Crystal & Theory & Remark & Electron barrier [eV] \\
\hline
Zr2Ni on diamond(001) & ML-r2SCAN with HSE06 band edges & this method failed a lab check & 4.0 \\